# Predictions of a model fitted to DFT

monoclinic BiGa$_{2}$Sr in No. 11, (100)-oriented surface by ML-DFT-r2SCAN → surface energy 0.46 J/m²
orthorhombic P$_{4}$Sr$_{5}$ in No. 62, (010)-oriented surface, from the bulk band edges by ML-DFT-HSE06 → ionization potential 4.53 eV